Surrogate-model predictions

crystal; functional; remark; work of separation [J/m2]
Pd(001) on PtSi(111) (MnP structure); ML-r2SCAN+rVV10; this method has passed no lab check, and failed one on pairs that react; 3.68
orthorhombic LaRh (010)/orthorhombic RuGa2 (010) interface; ML-r2SCAN+rVV10; this method failed a lab check: work of separation; 2.6